A fitted model's guesses for real and hypothetical materials

crystal  symmetry  method  predicted band gap [eV]
CsTlCrCl6  P312  ML-HSE06  1.06
Sn4SrSe5  P2_12_12_1  ML-HSE06  1.27
AuOHSe  P2_1/m  ML-HSE06  0.70
Cr2NaAsF10  Cm  ML-HSE06  4.00
Sr3Ba3Sb2P4  P3m1  ML-HSE06  0.70
Eu2B5O9(OH)·H2O  P1  ML-HSE06  3.08
HgNa6Cl8  Fm-3m  ML-HSE06  4.09
Zr2OsPtSb2  I-42d  ML-HSE06  1.63
dirubidium peroxide  Immm  ML-HSE06  3.36
NaCu3Hf2O6  C2/m  ML-HSEsol  3.73
K2Ga2Cl7  C2/m  ML-HSE06  1.47
ZrLa2CaSe6  C2/m  ML-HSE06  1.99
Ga2H15C6N4  Cm  ML-HSE06  5.02
LaPtAuAl2  P-6  ML-HSE06  0.00
Ti2La2LiO5S2  Immm  ML-HSE06  0.43
TcTaSe  F-43m  ML-HSE06  0.37